Compound & Symmetry & Method & Maximum phonon frequency [cm^-1] \\
\hline
Rb3BS3 & P21/m & ML-r²SCAN & 851 \\
Ra2ZrIrO6 & P21/c & ML-r²SCAN & 757 \\
Lu4ThO10 (lutetium thorium oxide) & P21/c & ML-r²SCAN & 863 \\
GaCIF2 & Cmc21 & ML-r2SCAN+rVV10 & 1812 \\
La3YO6 (lanthanum yttrium oxide) & Cmc21 & ML-r2SCAN+U & 587 \\
KCoSi (potassium cobalt silicide) & P4/nmm & ML-r²SCAN & 417 \\
Mg8Hg3BeS12 (magnesium mercury beryllium sulfide) & P1 & ML-r2SCAN+rVV10 & 484 \\
Rh2SbTe4 & I-42m & ML-r2SCAN+rVV10 & 204 \\
LiMg2Ga3Se5S2 & Cm & ML-r2SCAN+rVV10 & 427 \\
CaCd2Fe6Te12 (calcium cadmium iron telluride) & Cc & ML-r2SCAN+rVV10 & 247 \\
Ag2Co2ZrS6 (silver cobalt zirconium sulfide) & P-31m & ML-r²SCAN & 371 \\
La3GeN & Pm-3m & ML-r²SCAN & 392 \\